Properties predicted by machine learning for possibly hypothetical materials (not first-principles results):

| Formula | Functional | Remark | Result |
|---|---|---|---|
| Ba2NF(0001) (R-3m)/SnO2(110) (P42/mnm) interface, fit 2 | ML-r2SCAN+rVV10 with HSE06 band edges | - | Ev(Ba2NF) - Ev(SnO2) 3.16 eV |
| R-3m MgB9N(0001) on P42/mnm TiO2(101), fit 2 | ML-r2SCAN+rVV10 with HSE06 band edges | - | Ev(MgB9N) - Ev(TiO2) 1.85 eV |
| PrOBr(001) (P4/nmm)/MoSe2(0001) (P63/mmc) interface | ML-r2SCAN+rVV10 with HSE06 band edges | 4f levels left out | Ev(PrOBr) - Ev(MoSe2) -2.39 eV |
| MgSiN2(100) (Pna21)/Ba3In2O6(001) (I4/mmm) interface | ML-r2SCAN+rVV10 with HSE06 band edges | - | Ev(MgSiN2) - Ev(Ba3In2O6) 0.69 eV |
| YOF(0001) (R-3m)/BN(100) (F-43m) interface | ML-r2SCAN+rVV10 with HSE06 band edges | - | Ev(YOF) - Ev(BN) -2.25 eV |
| Pbca ZnAs(010) on Pnma Sb2Se3(101), fit 3 | ML-r2SCAN+rVV10 with HSE06 band edges | - | Ev(ZnAs) - Ev(Sb2Se3) 0.85 eV |
| SrH2(100) (Pnma)/BaBr2(001) (Pnma) interface | ML-r2SCAN+rVV10 with HSE06 band edges | - | Ev(SrH2) - Ev(BaBr2) 1.27 eV |
| F-43m GaP(100) on C2/c BiVO4(010) | ML-r2SCAN+rVV10 with HSE06 band edges | - | Ev(GaP) - Ev(BiVO4) 2.25 eV |
| V2Se9(110) (C2/c)/ZnSiO3(100) (C2/c) interface | ML-r2SCAN+rVV10 with HSE06 band edges | - | Ev(V2Se9) - Ev(ZnSiO3) 2.09 eV |
| P-3m1 SrZn2P2(0001) on P2/c NiWO4(120) | ML-r2SCAN+rVV10 with HSE06 band edges | - | Ev(SrZn2P2) - Ev(NiWO4) 2.77 eV |
| Cu3NbS4(110) (P-43m)/RbLaO2(10-14) (R-3m) interface | ML-r2SCAN+rVV10 with HSE06 band edges | - | Ev(Cu3NbS4) - Ev(RbLaO2) 0.41 eV |
| NaO(10-10) (P-62m)/InBr(110) (Cmcm) interface | ML-r2SCAN+rVV10 with HSE06 band edges | - | Ev(NaO) - Ev(InBr) -1.56 eV |
| GeTe(11-20) (R3m)/BiSe2(100) (C2/m) interface | ML-r2SCAN+rVV10 with HSE06 band edges | - | Ev(GeTe) - Ev(BiSe2) 0.73 eV |
| InP(110) (F-43m)/CuPN2(101) (I-42d) interface | ML-r2SCAN+rVV10 with HSE06 band edges | - | Ev(InP) - Ev(CuPN2) 0.44 eV |
| R-3m RbErS2(10-11) on I-42d CuGaS2(103) | ML-r2SCAN+rVV10 with HSE06 band edges | 4f levels left out | Ev(RbErS2) - Ev(CuGaS2) -0.68 eV |
| CaF2(110) (Fm-3m)/Rb2CaH4(001) (I4/mmm) interface | ML-r2SCAN+rVV10 with HSE06 band edges | - | Ev(CaF2) - Ev(Rb2CaH4) -3.88 eV |
| F-43m SiGe(110) on Fm-3m Mg2Si(110) | ML-r2SCAN+rVV10 with HSE06 band edges | - | Ev(SiGe) - Ev(Mg2Si) 0.30 eV |
| BeO(11-20) (P63mc)/MoSe2(0001) (P63/mmc) interface | ML-r2SCAN+rVV10 with HSE06 band edges | - | Ev(BeO) - Ev(MoSe2) -3.19 eV |
| AlInN2(110) (Pmc21) [wurtzite (10-10)]/SiC(110) (F-43m) interface | ML-r2SCAN+rVV10 with HSE06 band edges | - | Ev(AlInN2) - Ev(SiC) -0.72 eV |
| PbS(100) (Fm-3m)/ZnSiN2(010) (Pna21) interface | ML-r2SCAN+rVV10 with HSE06 band edges | - | Ev(PbS) - Ev(ZnSiN2) 1.75 eV |
| SrMg2As2(0001) (P-3m1)/RuS2(100) (Pa-3) interface | ML-r2SCAN+rVV10 with HSE06 band edges | - | Ev(SrMg2As2) - Ev(RuS2) 0.82 eV |
| F-43m AlP(110) on Pnma Sb2Se3(100) | ML-r2SCAN+rVV10 with HSE06 band edges | - | Ev(AlP) - Ev(Sb2Se3) -0.12 eV |
| LaOF(101) (P4/nmm)/SrF2(111) (Fm-3m) interface | ML-r2SCAN+rVV10 with HSE06 band edges | - | Ev(LaOF) - Ev(SrF2) 2.95 eV |
| Si(100) (Fd-3m)/Li3AsO4(101) (Pnma) interface | ML-r2SCAN+rVV10 with HSE06 band edges | - | Ev(Si) - Ev(Li3AsO4) 4.35 eV |